At the ML-r2SCAN meta-GGA level, BiPt/a-HfO2 (remark: a learned potential made the glass; this method failed a lab check) shows a metal gate effective work function of 4.34 eV.
At the ML-r2SCAN meta-GGA level, Fe3Os/a-HfSiO4 (remark: a learned potential made the glass; this method failed a lab check) shows a metal gate effective work function of 4.52 eV.
According to ML-r2SCAN meta-GGA, crystalline HfTcN2/a-HfO2 (remark: a learned potential made the glass; this method failed a lab check) has a metal gate effective work function of 3.81 eV.
According to ML-r2SCAN meta-GGA, crystalline MoWC2/a-Al2O3, with 4.5 interfacial O atoms per nm² (remark: a learned potential made the glass; this method failed a lab check) has a metal gate effective work function of 4.64 eV.